Estimates, from a fitted model

# ML-estimated band gap [electron-volts]; ML-estimated volume per atom [Å³]; ML-estimated melting temperature [K]; ML-estimated hardness [GPa]
FeGeSe2 [I-42d] is 0.77, 21.4, 992, 2.05
HSYb is 1.63, 15.77, 1430, 3.59
TaTl2K0.1Ag0.9S4 is 2.18, 26.3, 982, 0.98
Sc4Zr3O12 is 5.20, 11.65, 2515, 12.3
Zn0.94Cd0.06Cu2SiS4 is 3.00, 18.31, 1377, 3.94
Tl9Bi0.92Te6Ga0.08 is 0.29, 32.3, 803, 0.99
PbGe0.28Ti0.72O3 is 3.80, 13.10, 1259, 4.37
RbV(CuSe2)2 is 1.18, 25.2, 1079, 1.87
CeSBr is 2.54, 27.0, 1610, 1.90
Rb2Cd3Sn2S8 is 2.56, 28.0, 1072, 1.59
Cs2HgGe3S8 [P2_1/c] is 2.86, 28.1, 900, 1.39
BaNa0.5Li1.5SnS4 [I-42m] is 3.08, 23.9, 1247, 2.34
BaPrCuSe3 is 1.90, 26.7, 1500, 2.19
Pb0.94Ba0.06TiO3 is 3.63, 12.89, 1402, 4.87
Hf0.7Ti0.3Se2 is 0.44, 23.8, 1499, 1.62
KGeAs is 0.88, 27.4, 924, 2.77
Cs3Ca2Cu3Cl13 is 2.40, 28.1, 769, 1.31
LiTl3TiS4 is 1.92, 25.2, 928, 1.36
Al1.67Bi0.33CdSe4 is 2.33, 26.2, 1290, 2.26
GaP0.39Sb0.61 is 1.17, 24.9, 1084, 6.0
K2PdS2 is 1.72, 24.1, 1120, 1.72
In1.98Si1.02O4 is 3.08, 13.80, 1377, 7.8
Ba2InSb0.92As0.08Se5 is 1.92, 29.7, 1162, 2.06
Rb3Ta2BiS11 is 1.82, 27.1, 1014, 1.48
Zn2Ge0.2Te0.8MoO7 is 4.02, 13.98, 1150, 4.75
La2MgO10Ti3 is 3.41, 11.93, 1891, 7.8
GeMgAs2 is 1.49, 24.3, 1056, 5.5
Tl1.64Li0.36ZnSnS4 is 2.12, 24.5, 968, 1.47
Na0.8Zn0.2Ge1.89Ga0.11N3 is 3.26, 12.42, 1491, 12.7
Sc0.15In0.85S is 1.56, 23.5, 1176, 2.03
TiO1.99Br0.01 [I4_1/amd] is 3.20, 11.42, 2049, 6.1
Cd0.8In0.2S is 2.42, 25.0, 1471, 1.55